Formula & Space group & Case & Theory & Remark & Result \\
\hline
amorphous Zr54Ta46 & - & - & ML-r2SCAN meta-GGA & a learned potential made the glass & formation energy 0.19 eV/atom \\
Ti3Cu2Al4 & C2/m & neutral Ti vacancy, Ti-rich & ML-r2SCAN meta-GGA & - & formation energy 2.39 eV \\
Hg2As3P & Pc & Sn on P's site & ML-HSE06 hybrid DFT & further charges may be stable & transition level above valence band (+1/0) 0.04 eV \\
rhombohedral AlF$_3$(01$\bar{1}$2) covered by cubic Ge(110) & - & - & ML-r2SCAN+rVV10 & this method failed a lab check & work of separation 0.42 J/m² \\
amorphous Nb0.9La0.1O2.4 on monolayer MoS2 & - & - & ML-r2SCAN with hybrid band edges & a learned potential made the glass; this method failed a lab check & electron barrier 0.60 eV \\
RuAgIn$_2$O$_2$F$_8$ & P$\bar{3}$ & - & ML-r2SCAN meta-GGA & - & hole mass 9.3 m_e \\
Se-Sb-Ge glass (37 at.% Sb and 5 at.% Ge, balance Se) & - & - & ML-r2SCAN with HSE06's shift & a learned potential made the glass; this method failed a lab check & estimated Tauc gap 1.32 eV \\
Ga$_{12}$Mg$_3$As$_{14}$ & P3m1 & - & ML-r2SCAN+rVV10 & - & formation energy -0.46 eV per atom \\
W(110) on W2C(101) (ζ-Fe2N structure) & - & - & ML-r2SCAN+rVV10 & this method failed a lab check & work of separation 5.05 J/m² \\
amorphous Ga48P38Ti14 oxide & - & - & ML-r2SCAN+rVV10 & a learned potential made the glass & density 3.57 g/cm³ \\
SrSe$_2$O$_6$ & C2/m & (20$\bar{1}$)-oriented surface & ML-r2SCAN meta-GGA & - & ionization potential 7.22 eV \\
Ca$_6$N$_3$I$_2$Cl & P$\bar{3}$m1 & - & ML-r2SCAN+D4 & - & bulk modulus 58 GPa \\
PdCu$_2$ & P4/nmm & - & ML-r2SCAN meta-GGA & - & resistivity at 300 K 2.80 μΩ cm \\
Ba$_4$MgC$_4$N$_8$F$_2$ & I$\bar{4}$ & - & ML-r2SCAN meta-GGA & - & estimated band gap 4.23 eV \\
cubic Ag(110)/hexagonal CaAgAs(10$\bar{1}$0) interface & - & - & ML-r2SCAN+rVV10 with HSE06 band edges & this method failed a lab check & electron barrier 0.19 eV \\
RuO$_2$(101) covered by V(110) & - & - & ML-r2SCAN+rVV10 & this method failed a lab check & work of separation 5.59 J/m² \\